Learned estimates of DFT results for materials that may not exist:

At the ML-r2SCAN+U shifted to the HSE06 gap level, Ba₆Sr₂CaTe₃O₁₈ [Pcca, #54] shows a birefringence in the long-wavelength limit of 0.0111.

According to ML-r2SCAN+rVV10 shifted to the HSE06 gap, Rb₂NaPaS₄ [P2/m, #10] has a birefringence in the long-wavelength limit of 0.198.

At the ML-r2SCAN+rVV10 shifted to the HSE06 gap level, Pb₄GeTeS₄ [R3m, #160] shows a birefringence in the long-wavelength limit of 0.062.

According to ML-r2SCAN+rVV10 shifted to the HSE06 gap, TlCuUSe3 [Cmcm] has a birefringence in the long-wavelength limit of 0.234.

According to ML-r2SCAN shifted to the HSE06 gap, Sc₃OsO₇ [Cmcm, #63] has a birefringence in the long-wavelength limit of 0.083.

At the ML-r2SCAN shifted to the HSE06 gap level, Ba(BF4)2 [R-3m] shows a birefringence in the long-wavelength limit of 0.0042.

At the ML-r2SCAN+rVV10 shifted to the HSE06 gap level, NbIBr₂Cl [C2/m, #12] shows a birefringence in the long-wavelength limit of 0.31.

At the ML-r2SCAN shifted to the HSE06 gap level, Li₂TaVO₆ [R3, #146] shows a birefringence in the long-wavelength limit of 0.077.

At the ML-r2SCAN shifted to the HSE06 gap level, Hg₅V₃O₁₂F [P6₃/m, #176] shows a birefringence in the long-wavelength limit of 0.068.

At the ML-r2SCAN shifted to the HSE06 gap level, Ca₂HfO₄ [C2/m, #12] shows a birefringence in the long-wavelength limit of 0.069.

At the ML-r2SCAN+rVV10 shifted to the HSE06 gap level, NaMnCl₄ [C2/c, #15] shows a birefringence in the long-wavelength limit of 0.173.

According to ML-r2SCAN shifted to the HSE06 gap, Li₂InVS₄ [Ama2, #40] has a birefringence in the long-wavelength limit of 0.156.

According to ML-r2SCAN shifted to the HSE06 gap, La₇Fe₂Sn₂HS₁₅ [Cc, #9] has a birefringence in the long-wavelength limit of 0.062.

At the ML-r2SCAN+rVV10 shifted to the HSE06 gap level, Li₂₅CaBi₉ [P6₃/mcm, #193] shows a birefringence in the long-wavelength limit of 0.045.

According to ML-r2SCAN+rVV10 shifted to the HSE06 gap, C₁₈H₁₀N₄O₄Co [P1̄, #2] has a birefringence in the long-wavelength limit of 0.45.

According to ML-r2SCAN shifted to the HSE06 gap, Sm₂B₄O₉ [P1̄, #2] has a birefringence in the long-wavelength limit of 0.034.

According to ML-r2SCAN+rVV10 shifted to the HSE06 gap, BaLaO₂Br [I4mm, #107] has a birefringence in the long-wavelength limit of 0.055.

According to ML-r2SCAN+rVV10 shifted to the HSE06 gap, Cs₂TaS₃ [Pna2₁, #33] has a birefringence in the long-wavelength limit of 0.171.

At the ML-r2SCAN+rVV10 shifted to the HSE06 gap level, KSr2NpAt8 [P2/m] shows a birefringence in the long-wavelength limit of 0.035.

According to ML-r2SCAN+rVV10 shifted to the HSE06 gap, K₂Rb₃CsBr₆ [C2/m, #12] has a birefringence in the long-wavelength limit of 0.0015.

At the ML-r2SCAN shifted to the HSE06 gap level, Li₂AcWO₄(PO₄) [P1̄, #2] shows a birefringence in the long-wavelength limit of 0.046.

At the ML-r2SCAN+rVV10 shifted to the HSE06 gap level, Ba2GeSe4 [Ama2] shows a birefringence in the long-wavelength limit of 0.060.

According to ML-r2SCAN+rVV10 shifted to the HSE06 gap, Cs₄SiTe₄ [P3, #143] has a birefringence in the long-wavelength limit of 0.0231.

According to ML-r2SCAN shifted to the HSE06 gap, BaTb2MgO5 [Cm] has a birefringence in the long-wavelength limit of 0.0210.

At the ML-r2SCAN shifted to the HSE06 gap level, SrAgZrF₇ [Pnma, #62] shows a birefringence in the long-wavelength limit of 0.0161.

According to ML-r2SCAN shifted to the HSE06 gap, Cs₃PbZn₂F₉ [P3̄m1, #164] has a birefringence in the long-wavelength limit of 0.0020.

According to ML-r2SCAN shifted to the HSE06 gap, Zn4Cl3O11(ClO3) [Pmn21] has a birefringence in the long-wavelength limit of 0.086.

At the ML-r2SCAN shifted to the HSE06 gap level, CuBiGeS3 [Cmcm] shows a birefringence in the long-wavelength limit of 0.28.

According to ML-r2SCAN+rVV10 shifted to the HSE06 gap, K₂NaLi₃Zn₃Te₆ [P1̄, #2] has a birefringence in the long-wavelength limit of 0.054.

At the ML-r2SCAN+rVV10 shifted to the HSE06 gap level, C₁₀H₁₀Cl₂N₂S₂Cd [C2/c, #15] shows a birefringence in the long-wavelength limit of 0.34.

According to ML-r2SCAN+rVV10 shifted to the HSE06 gap, K₂NpPu₂S₆ [C2/m, #12] has a birefringence in the long-wavelength limit of 0.43.

According to ML-r2SCAN+rVV10 shifted to the HSE06 gap, C22H18Ag4I4O8 [P-1] has a birefringence in the long-wavelength limit of 0.28.